ML estimates for possibly hypothetical materials (not simulated directly).

Li6CuCd2 in R-3m | ML-DFT-r2SCAN | heat of formation: -0.1 eV per atom